Estimated by a model fitted to DFT

| compound | functional | remark | work of separation W_sep [J m-2] |
|---|---|---|---|
| film of Zr3Te (100) on mercuric fluoride (100) | surrogate r2SCAN+rVV10 | this method failed a lab check: work of separation | 4.93 |
| rhenium (0001) in contact with fluorite-type lead fluoride (110) | surrogate r2SCAN+rVV10 | this method failed a lab check: a work of adhesion's change between two substrates | 0.92 |
| P213 CoSi(100) on Pm-3m LuMg(110) | surrogate r2SCAN+rVV10 | - | 3.28 |
| film of Nb2AlC (10-10) on NbAu2 (10-10) | surrogate r2SCAN+rVV10 | - | 3.44 |
| P63/mmc PtSb(10-10) on Fd-3m PrMg2(111) | surrogate r2SCAN+rVV10 | - | 2.4 |
| film of Ba2ZnBi2 (110) on Ba2NF (0001) | surrogate r2SCAN+rVV10 | - | 0.66 |
| film of lanthanum ferrite (110) on calcium cyanamide (01-12) | surrogate r2SCAN+rVV10 | - | 0.84 |
| film of niobium (100) on SrPd5 (10-10) | surrogate r2SCAN+rVV10 | - | 5.03 |
| I4/mmm Na2HgO2(110) on Pm-3m KMgF3(110) | surrogate r2SCAN+rVV10 | - | 0.54 |
| P-3m1 ZrS2(0001) on R-3 ZnPdF6(0001) | surrogate r2SCAN+rVV10 | - | 0.28 |
| film of rubidium calcium fluoride (110) on calcium peroxide (001) | surrogate r2SCAN+rVV10 | - | 0.55 |
| film of Th3Sb4 (110) on Si3Ge (112) [diamond structure (110)] | surrogate r2SCAN+rVV10 | - | 1.73 |
| film of Ba2ZnAs2 (110) on dicalcium silicide (001) | surrogate r2SCAN+rVV10 | - | 0.94 |
| film of bcc tungsten (110) on germanium selenide (001) | surrogate r2SCAN+rVV10 | this method failed a lab check: work of separation | 2.43 |
| film of tetragonal yttrium disilicide (001) on BaNb4O6 (001) | surrogate r2SCAN+rVV10 | - | 1 |
| film of Pt2Te3 (0001) on potassium azide (100) | surrogate r2SCAN+rVV10 | this method failed a lab check: work of separation | 0.23 |
| film of holmium monotelluride (100) on tungsten mononitride (10-12) | surrogate r2SCAN+rVV10 | - | 2.33 |
| film of monoclinic bismuth vanadate (11-1) on dicalcium silicide (100) | surrogate r2SCAN+rVV10 | - | 1.7 |
| CoAl(110) on Ga2O3(11−20) (corundum structure) | surrogate r2SCAN+rVV10 | this method failed a lab check: a work of adhesion's change between two substrates | 2.02 |
| film of V3B4 (110) on antimony (0001) | surrogate r2SCAN+rVV10 | - | 1.58 |
| Al3Sc (111) in contact with rutile-type magnesium fluoride (101) | surrogate r2SCAN+rVV10 | this method failed a lab check: a work of adhesion's change between two substrates | 0.78 |
| film of rhodium monotelluride (10-10) on silver gallium sulfide (101) | surrogate r2SCAN+rVV10 | this method failed a lab check: work of separation | 0.49 |
| Y(0001) on Ta2C(0001) (anti-CdI2 structure) | surrogate r2SCAN+rVV10 | this method has passed no lab check, and failed one on pairs that react | 3.38 |
| Pnma SnS(100) on Pm-3m RbAu(110) | surrogate r2SCAN+rVV10 | - | 0.57 |
| Ima2 Ba2In2O5(100) on I4/mmm Cs2HgO2(001) | surrogate r2SCAN+rVV10 | - | 0.81 |
| Im-3m Ta(110) on P4/mcc TaTe4(100) | surrogate r2SCAN+rVV10 | - | 2.1 |
| I41md NbP(001) on P4/mmm MnIr(110) | surrogate r2SCAN+rVV10 | - | 4.34 |
| film of VNi3 (101) on aluminum antimonide (110) | surrogate r2SCAN+rVV10 | this method failed a lab check: work of separation | 3.29 |
| Im-3m Mo(100) on I4/mmm Ba2PbO4(001) | surrogate r2SCAN+rVV10 | this method failed a lab check: work of separation | 2.61 |
| film of zirconium carbide (100) on VIr3 (110) | surrogate r2SCAN+rVV10 | - | 3.45 |
| Pm-3m PrCd(110) on I41/amd HfSiO4(101) | surrogate r2SCAN+rVV10 | this method failed a lab check: work of separation | 1.68 |
| film of LuPd (100) on LaZn (100) | surrogate r2SCAN+rVV10 | - | 2.63 |